Properties predicted by machine learning for possibly hypothetical materials:

We ran ML-r2SCAN on PdHf₅ (P6₃/mmc, #194) and found that its bulk modulus K is 120 GPa.
When the GaAs/In₀.₁₈₇₅Al₀.₂₅Ga₀.₅₆₂₅P heterojunction, (001) orientation, at the in-plane lattice constant of GaAs is calculated with ML-HSE06 + spin-orbit coupling (remark: this method failed a lab check), the valence band discontinuity ΔE_v (positive if higher in GaAs) is 0.51 eV.
We ran ML-r2SCAN on CaCr2CdO8 (Cmcm) (at 300 K) and found that its lattice thermal conductivity κ_pure of isotopically pure material is 2.26 W m⁻¹ K⁻¹.
When CaIrZnSn (Amm2) is calculated with ML-r2SCAN, the Drude plasma energy ħΩ_p is 4.16 eV.
We ran ML-r2SCAN on a learned potential's paths on Nb vacancy hopping in Nb₃Si (Pm-3n, #223) (path: the easiest) and found that its diffusion energy barrier is 0.57 eV.
We ran ML-r2SCAN on Cs₂LaGdO₄ (P-3m1, #164) and found that its effective mass of a hole (m*_h) is 4.0 m_0.
We ran ML-r2SCAN+rVV10 on amorphous AlBSiOxNy (Al:B:Si = 39:32:29, O:N = 83:17) (remark: a learned potential made the glass) and found that its density is 2.52 g cm⁻³.
When Ba₂YGaO₅ (P2₁/c, #14) is calculated with ML-r2SCAN, the static ε_r is 17.8.
When the point defect S_Sb in Sb₂Te₂S (R-3m, #166) (in the growth that favours it most) is calculated with ML-r2SCAN+rVV10 with HSE06 band edges (remark: further charges may be stable), the defect formation energy with E_F halfway between the VBM and CBM is 1.31 eV.
We ran ML-r2SCAN on the ErPt₂/GaAs (100) interface and found that its specific interface energy γ_i is 0.44 J m-2.
We ran ML-r2SCAN on the Ga₄Si₂P₂Pt₃ (100) surface (P-4m2, #115) and found that its surface energy γ is 1.08 J m-2.
We ran ML-r2SCAN and HSE06 on Ag₂VO₃(OH) (C2/m, #12) and found that its static ε_r is 11.7.
We ran ML-r2SCAN+rVV10 on monolayer WSSe (Se side down) on PdTe2 and found that its unrelaxed work of separation W_sep is 0.29 J m-2.
We ran ML-r2SCAN+rVV10 on a learned potential's paths on interstitial Mg diffusion in Cs₄Mg₂Sb₂Se₇ (Ibam, #72) (ion charge: 2, path: the easiest) and found that its diffusion energy barrier is 0.56 eV.
When Au14H18CoO12S2 (P-1) is calculated with ML-r2SCAN+rVV10, the bulk modulus K is 38.8 GPa.
We ran ML-r2SCAN on Tl₂BiInS₄ (R-3m, #166) and found that its high-frequency relative permittivity is 10.5.